These calculated values have been blurred a little, so none is exact

Formula  Symmetry  Case  Functional  Remark  Result
Si  -  (C_Si + In_Si) complex  approximate HSE06 hybrid DFT  -  binding energy (positive if they attract) (C_Si(0) + In_Si(0) → C_Si–In_Si(0)) 0.58 eV
α-Al₂O₃  -  (Cl_O + Ge_Al) complex  approximate HSE06 hybrid DFT  the host may rearrange around Cl_O(-1)  binding energy (positive if they attract) (Cl_O(-1) + Ge_Al(-1) → Cl_O–Ge_Al(-2)) 2.35 eV
monoclinic HfO₂  -  (S_O + V_Hf) complex  approximate HSE06 hybrid DFT  the host may rearrange around S_O–v_Hf(+4); S_O–v_Hf can rearrange into a lower defect; the host may rearrange around v_Hf(0)  binding energy (positive if they attract) (S_O(+4) + v_Hf(0) → S_O–v_Hf(+4)) 8.96 eV
HfSiO4  I41/amd  P on Si's site next to a vacancy of O  approximate HSE06 hybrid DFT  -  binding energy (positive if they attract) (P_Si(-1) + v_O(-2) → P_Si–v_O(-3)) 1.74 eV
CaF₂  No. 225  (Y_Ca + Hᵢ) complex  approximate HSE06 hybrid DFT  the host may rearrange around Y_Ca–H_i(-2); the host may rearrange around Y_Ca(-1)  binding energy (positive if they attract) (Y_Ca(-1) + H_i(-1) → Y_Ca–H_i(-2)) -0.47 eV
GaN  -  (Sn_Ga + Sn_Ga) complex  approximate HSE06 hybrid DFT  -  binding energy (positive if they attract) (Fermi level at the conduction band's bottom) -0.49 eV
monoclinic ZrO₂  No. 14  (C_O + La_Zr) complex  approximate HSE06 hybrid DFT  the host may rearrange around C_O(+4)  binding energy (positive if they attract) (C_O(+4) + La_Zr(-1) → C_O–La_Zr(+3)) 1.12 eV
zinc-blende GaAs  F-43m  B on Ga's site next to a vacancy of As  approximate HSE06 hybrid DFT  B_Ga–v_As can rearrange into a lower defect; v_As can rearrange into a lower defect  binding energy (positive if they attract) (between neutral defects) 0.06 eV
HfZrO4  Pc  N on O's site next to W on Hf's site, an ordered alloy  approximate HSE06 hybrid DFT  a level of N_O–W_Hf may be missing  binding energy (positive if they attract) (between neutral defects) 2.65 eV
4H-SiC  No. 186  pair made of a vanadium-on-Si substitution and a vacancy on the C sublattice  approximate HSE06 hybrid DFT  -  binding energy (positive if they attract) (vanadium_Si(0) + v_C(+2) → vanadium_Si–v_C(+2)) 1.08 eV
monoclinic Ga₂O₃  -  (Ca_Ga + F_O) complex  approximate HSE06 hybrid DFT  -  binding energy (positive if they attract) (between neutral defects) 4.07 eV
α-quartz SiO₂  -  (Sn_Si + Oᵢ) complex  approximate HSE06 hybrid DFT  the host may rearrange around Sn_Si–O_i(-1)  binding energy (positive if they attract) (Fermi level at mid-gap) 0.68 eV